Estimated by a model fitted to DFT

According to ML-estimated r2SCAN meta-GGA, Si migration by the interstitial mechanism in LiTaO3 (space group R3c) (rhombohedral, charge +2) has a migration barrier of 1.44 eV.

At the estimated HSE06 hybrid DFT level, the Sn-Cr pair (Sn_Hf–Cr_i) in monoclinic hafnium(IV) oxide (space group No. 14) (remark: shallow levels aren't counted) shows an E_CBM - E(4+/3+) of 4.57 eV.

At the estimated HSE06 hybrid DFT level, the As-Te pair (AsGa–TeP) in gallium monophosphide shows a complex binding energy for Fermi energy at mid-gap (energy cost of separating the pair) of 0.42 eV.

At the ML-estimated HSE06 hybrid DFT level, Br migration by the interstitial mechanism in ZnO (space group P63mc) (wurtzite, charge +3) shows a migration barrier of 1.03 eV.

According to estimated HSE06 hybrid DFT, the Mg-Ta pair (MgGa–TaGa) in gallium mononitride has a complex binding energy for (Mg_Ga–Ta_Ga)^• formed from Mg_Ga′ + Ta_Ga^•• (energy cost of separating the pair) of 1.04 eV.

At the estimated HSE06 hybrid DFT level, the Hf-I pair (HfZn–IS) in zincblende zinc monosulfide (space group No. 216) shows a complex binding energy for (Hf_Zn–I_S)^• formed from Hf_Zn^× + I_S^• (energy cost of separating the pair) of 0.54 eV.

According to ML-HSE06 hybrid DFT, the Au-Be pair (Au_C–Be_i) in cubic diamond (carbon) has a complex binding energy for (Au_C–Be_i)′ formed from Au_C′ + Be_i^× (energy cost of separating the pair) of 4.07 eV.

According to surrogate HSE06 hybrid DFT, Hf_i migration in 4H-carborundum (charge state +1) has a migration barrier of 2.17 eV.

At the ML-estimated HSE06 hybrid DFT level, P_i migration in aluminium arsenide (charge state +1) shows a migration barrier of 0.77 eV.

According to ML-HSE06 hybrid DFT, the F-In pair (FO–InBe) in wurtzite beryllium monoxide (remark: shallow levels aren't counted) has an E(2-/4-) - E_VBM of 9.28 eV.

At the estimated HSE06 hybrid DFT level, interstitial C next to interstitial vanadium (V, which isn't a vacancy) in diamond cubic Si (space group Fd-3m) shows a complex binding energy for (C_i–vanadium_i)^× formed from C_i^× + vanadium_i^× (energy cost of separating the pair) of 2.29 eV.

According to estimated HSE06 hybrid DFT, the Al-Cl pair (AlY–ClO) in cubic yttrium sesquioxide has a complex binding energy for (Al_Y–Cl_O)′′ formed from Al_Y′ + Cl_O′ (energy cost of separating the pair) of 1.09 eV.

According to ML-HSE06 hybrid DFT, Zr migration by the interstitial mechanism in ZnSe (space group F-43m) (zinc-blende, charge +2) has a migration barrier of 1.4 eV.

At the estimated HSE06 hybrid DFT level, the Al-N pair (AlB–NAs) in c-boron monoarsenide shows a complex binding energy for (Al_B–N_As)′ formed from Al_B^× + N_As′ (energy cost of separating the pair) of 1.1 eV.

According to ML-predicted r2SCAN meta-GGA, Co migration by the interstitial mechanism in ZrO2 (space group P21/c) (monoclinic, charge +1) has a migration barrier of 2.81 eV.

According to estimated r2SCAN meta-GGA, S_i migration in gallium monoarsenide (charge state +2) has a migration barrier of 1.16 eV.

At the surrogate r2SCAN meta-GGA level, vacancy-assisted diffusion of substitutional C on Mo sites in molybdenum shows a migration barrier of 1.57 eV.

At the ML-predicted HSE06 hybrid DFT level, C on Ca's site next to Sc on Ca's site in CaF2 (space group Fm-3m) shows a complex binding energy for (C_Ca–Sc_Ca)′′ formed from C_Ca′′′ + Sc_Ca^• (energy cost of separating the pair) of 1.93 eV.

At the ML-HSE06 hybrid DFT level, the Cl-S pair (ClN–SN) in c-boron nitride (remark: shallow levels aren't counted) shows an E(1+/0) - E_VBM of 5.74 eV.

At the ML-predicted HSE06 hybrid DFT level, the Zr-Fe pair (Zr_Si–Fe_i) in beta-trisilicon tetranitride (remark: shallow levels aren't counted) shows an E(2+/1+) - E_VBM of 0.67 eV.

At the ML-predicted HSE06 hybrid DFT level, the Cl-Ge pair (ClO–GeAl) in corundum (aluminum(III) oxide) (remark: shallow levels aren't counted) shows an E(2+/0) - E_VBM of 4.91 eV.

At the ML-estimated HSE06 hybrid DFT level, Ti on W's site next to a vacancy of W in 2H-WS2 (space group P63/mmc) shows a complex binding energy for (Ti_W–v_W)′′ formed from Ti_W′ + v_W′ (energy cost of separating the pair) of 0.49 eV.

At the ML-estimated HSE06 hybrid DFT level, Ba on Si's site next to Hf on Si's site in alpha-quartz SiO2 (space group P3221) shows a complex binding energy for (Ba_Si–Hf_Si)^× formed from Ba_Si^× + Hf_Si^× (energy cost of separating the pair) of 1.18 eV.

At the surrogate r2SCAN meta-GGA level, H migration by the interstitial mechanism in GeO2 (space group P3121) (α-quartz, charge -1) shows a migration barrier of 0.77 eV.

At the surrogate HSE06 hybrid DFT level, N on O's site next to Sc on Ga's site in InGaZnO4 (space group P2/m) (an ordered alloy) shows a complex binding energy for neutral defects (energy cost of separating the pair) of -0.21 eV.

At the ML-HSE06 hybrid DFT level, the Se-Zr pair (SeN–ZrAl) in aluminium nitride (remark: shallow levels aren't counted) shows an E(1+/0) - E_VBM of 4.29 eV.

According to surrogate HSE06 hybrid DFT, La on Hf's site next to Na on Si's site in HfSiO4 (space group I41/amd) has a complex binding energy for neutral defects (energy cost of separating the pair) of 1.42 eV.

At the ML-predicted r2SCAN meta-GGA level, Sb_i migration in rhombohedral yttrium oxide fluoride (charge state -1) shows a migration barrier of 1.2 eV.

According to surrogate HSE06 hybrid DFT, the As-Ca pair (AsTe–CaCd) in cadmium(II) telluride (remark: shallow levels aren't counted) has an E(1+/1-) - E_VBM of 0.27 eV.

According to estimated HSE06 hybrid DFT, Cd on Ga's site next to interstitial Ni in β-Ga2O3 (space group C2/m) has a complex binding energy for (Cd_Ga–Ni_i)′ formed from Cd_Ga′ + Ni_i^× (energy cost of separating the pair) of 0.35 eV.

According to estimated r2SCAN meta-GGA, Mn_i migration in ordered ferroelectric Hf0.5Zr0.5O2 (charge state +3) has a migration barrier of 2.04 eV.

According to ML-r2SCAN meta-GGA, S_i migration in magnesium monoxide (charge state -2) has a migration barrier of 1.86 eV.